a-Sc19.8Si16.8O63.4 was studied in an ML model of a learned potential, where its mass per unit volume equals 3.1 g/cm3.